According to ML-r2SCAN+rVV10 with HSE06 band edges, I4/mmm Sr2ZnN2(110) on F-43m InP(110) has a valence offset (film less substrate) of -0.46 eV.
According to ML-r2SCAN+rVV10 with HSE06 band edges, LiI(110) on ZnCN$_2$(110) has a valence offset (film less substrate) of 0.91 eV.